At the ML-r2SCAN shifted to the HSE06 gap level, K3TbCl6 [P21/c] (remark: 4f levels left out) shows a predicted energy difference ΔE (absorption onset minus band gap) of 0.066 eV.